Please note that all values here are machine-learned estimates of the indicated method's results, not actual calculations or measurements. Some random noise has been added.

Question: For Pt(001) on HfSiO₄(100) with 1 ML of boron trapped beneath the film (remark: not checked against measurements), what is the interfacial work of separation (both surfaces relaxed, impurity retained by the one that binds it more strongly) in ML-estimated DFT (r2SCAN)? Answer: 0.8 J/m2.
If ML-estimated DFT (r2SCAN) is used for Rh(111) deposited over chlorine impurities at 9.5e14 cm⁻² on La₂SiO₅(100) (remark: not checked against measurements), the resulting relaxed work of separation (cost per unit area of detaching the film, with the impurity on the more favourable face) is 0.8 J/m2.
In the ML-estimated DFT (r2SCAN) description of the Ce(111)/C54-type TiSi₂(111) interface with oxygen at an areal density of 5.2 nm^-2 (remark: not checked against measurements), the relaxed interfacial work of separation is 2.01 J/m2.
The binding energy (positive if they attract) (between neutral defects) for interstitial Ni complexed with Na incorporated on the Hf sublattice in ferroelectric orthorhombic hafnia, according to ML-estimated hybrid DFT (HSE06), is 6.42 eV.
According to ML-estimated DFT (r2SCAN), the solute segregation energy (energy with the dopant at its preferred interface site less that with it in the semiconductor) for substitutional carbon at the interface that Si(111) forms with Y₃Ge₅ (remark: an idealized interface) equals 0.1 eV.
For the S3V cluster in elemental silicon-I after capturing zirconium at an interstitial site (remark: all defects neutral), the stepwise interstitial binding energy at the ML-estimated hybrid DFT (HSE06) level of theory is about 2.6 eV.
Here the binding energy (positive if they attract) (between neutral defects) for the In(Si)-Pt(Si) associate in zinc-blende SiGe (F-43m, #216, an ordered alloy) is given by ML-estimated hybrid DFT (HSE06) as 0.1 eV.
Using ML-estimated hybrid DFT (HSE06), we find that the binding energy (neutral defects, positive means attraction) for a C–Co defect pair (C_Ti–Co_Ti) in anatase TiO2 is 0.6 eV.
The ML-estimated hybrid DFT (HSE06) data give the E_bind (energy cost of separating the pair) for neutral pair from neutral constituents for interstitial Cl next to interstitial Pd in diamond-cubic Ge (Fd-3m) as 0.54 eV.
The value we adopt for the ML-estimated hybrid DFT (HSE06) pair binding energy (neutral charge states, negative if unbound) of the nearest-neighbour pair of the indium-on-Mo substitution and an empty S lattice site in ML MoS₂ is about 2.3 eV.
In ML-estimated DFT (r2SCAN), the interfacial dopant segregation energy associated with an extra carbon atom between lattice sites at the interface between Mo and Si(111) (remark: an idealized interface) is -2.47 eV.
Q: What is the ML-estimated hybrid DFT (HSE06) binding energy (positive if they attract) (between neutral defects) for In incorporated on the Zn sublattice next to Br incorporated on the Te sublattice in zinc-blende ZnTe? A: about 0.6 eV.
Method: ML-estimated r2SCAN+rVV10; property: relaxed work of separation; structure: the NiAl(110)/WSi-terminated W₅Si₃(110) interface after the addition of boron at an areal density of 6.0 nm^-2 (remark: this method has passed no lab check, and failed one on pairs that react); value: 3.53 J/m2.
With the ML-estimated r2SCAN+rVV10 functional, the work of separation (relaxed, with the impurity staying on whichever surface gives the lower energy) for Ta₂O₅(111) coated with Cr(110), with an amount of hydrogen equivalent to 0.81 ML at the boundary (remark: this method failed a lab check: a work of adhesion's change between two substrates) works out to about 0.7 J/m2.
